Surrogate-model predictions

According to ML-estimated r2SCAN+rVV10, hexagonal Nb2AlC(0001)/orthorhombic RuB2(110) has a work of separation (WoS) of 5.66 J/m^2. According to ML-estimated r2SCAN+rVV10, tetragonal TaO2(101)/trigonal Si3N4(10-10) (remark: this method failed a lab check: work of separation) has a work of separation (WoS) of 2.07 J/m^2.